Machine-learning estimates, not calculations

[estimated r²SCAN+rVV10] TiO2(100) (P4_2/mnm) on CuAlTe2(001): interface separation energy = 0.21 J m-2
[estimated r²SCAN+rVV10] PdGa(110) on MgO(100) (remark: this method failed a lab check: work of separation): interface separation energy = 0.64 J m-2